# Properties predicted by machine learning for possibly hypothetical materials

compound & symmetry & functional & VLT (10 nm film) [%] \\
\hline
hexagonal Ac₄SnC₂S & P6̄m2 & ML-r2SCAN & 45 \\
tetragonal Ru₄Pt₂S₂C & I4/mmm & ML-r2SCAN & 18 \\
orthorhombic Pr₃MnAl & Fmmm & ML-r2SCAN & 23 \\
hexagonal Ta₈W₈PtC₈N₇ & P6̄m2 & ML-r2SCAN & 26 \\